| Formula | Space group | System | Theory | Remark | Result |
|---|---|---|---|---|---|
| GaP/Si0.4375Ge0.5625 on GaAs(110) | - | - | ML-HSE06 with spin–orbit coupling | this method failed a lab check | barrier height for electrons going from GaP to Si$_{0.4375}$Ge$_{0.5625}$ -0.21 eV |
| Ca5Fe3Te24Pt | I4/mmm | (001) surface | ML-RPBE | - | H adsorption energy (RPBE) 0.44 eV |
| monoclinic Ag$_5$Au$_2$Zn$_4$ | C2/m, No. 12 | - | ML-r2SCAN | - | estimated VBM–CBM gap 0.00 eV |
| CuGeAsS | I212121 | S vacancy | ML-DD-RSH-CAM | further charges may be stable | (0/−1) level relative to the valence band maximum 0.69 eV |
| ScAs/AlN (10$\bar{1}$0) Schottky junction | - | - | ML-r2SCAN | - | specific interface energy γ$_i$ 2.12 J m-2 |
| non-crystalline HfZnO$_x$ (Hf:Zn = 93:7) | - | - | ML-r2SCAN+rVV10 | a learned potential made the glass | volumetric mass density 9.37 g/cm^3 |
| rhombohedral LaAgSeS | R$\bar{3}$m, No. 166 | - | ML-r2SCAN and r2SCAN+rVV10 | - | high-frequency dielectric constant 6.99 |
| orthorhombic magnesium aluminum oxide (MgAl$_2$O$_4$) | Pnma, No. 62 | nitrogen dopant on an oxygen site | ML-r2SCAN with HSE06 band edges | further charges may be stable | (0/−1) level relative to the valence band maximum 2.06 eV |